Cd4 O10 Se2 Te3 Ti1 [I4̄2d, No. 122] by ML-r2SCAN+rVV10 → CBM effective mass 1.89 m_0
amorphous Si4Se77S19 by ML-r2SCAN+rVV10 (remark: a learned potential made the glass) → mass density (ρ) 3.70 g/cm^3